Surrogate-model predictions

According to ML-HSE06, the F_As-V_As pair carrying total charge +3 in GaAs (F-43m) (zinc-blende) has a migration barrier of 2.44 eV.
At the ML-estimated HSE06 level, the Cd_Ge-Li_i complex in quartz-type GeO2 (remark: shallow levels aren't counted) shows a ε(+1/0) referenced to the valence band edge of 1.16 eV.
According to estimated HSE06, As replacing an Al atom paired with a H_i interstitial in theta-Al2O3 has a binding energy (positive if they attract) (As_Al(0) + H_i(-1) → As_Al–H_i(-1)) of 0.8 eV.
At the surrogate HSE06 level, a nearest-neighbor pair of an extra, interstitial C atom and Sb on the Zr site in HfZrO4 (Pc) (an ordered alloy) (remark: shallow levels aren't counted) shows a +3/+1 ionization level above the VBM of 2.92 eV.
At the surrogate r2SCAN level, Cl on the O site paired with a O vacancy in the -1 charge state in La2O3 (P-3m1) (hexagonal) shows an energy barrier for diffusion (excluding formation) of 2.12 eV.
According to ML-predicted HSE06, the Al_Si-Co_i pair in zircon, ZrSiO4 has a stabilization energy of the pair in Al_Si(-1) + Co_i(-1) → Al_Si–Co_i(-2) of -0.13 eV.
According to ML-estimated HSE06, I on O's site next to interstitial Ni in bixbyite In2O3 has a binding energy (positive if they attract) (I_O(+1) + Ni_i(+1) → I_O–Ni_i(+2)) of -0.28 eV.
According to ML-estimated HSE06, a complex of a Nb atom occupying a Ga site and substitutional Si on the Ga sublattice in β-Ga2O3 (C2/m) (remark: shallow levels aren't counted) has a (+2/+1) level measured from the valence band maximum of 3.29 eV.